Surrogate-model predictions

compound; symmetry; system; method; result
copper; Fm-3m; V(Cu)-mediated Bi(Cu) diffusion, fcc; ML-predicted r2SCAN; migration barrier 0.94 eV
germanium-I; -; Bi–vacancy pair (E center); ML-estimated HSE06; association energy for (Bi(Ge)–V(Ge))′′′ formed from Bi(Ge)• + V(Ge)′′′′ (> 0 is attractive) 1.75 eV